Task: estimate the ML-r²SCAN result for GaHf4Pd5 [P4/mmm].
Answer: dip reflectance 27.8 %